an ML model of a learned potential predicts that a-SiYON (32.7 at.% Si, 2.5 at.% Y, 56.4 at.% O and 8.4 at.% N) has a density (d) of 2.53 g/cm3.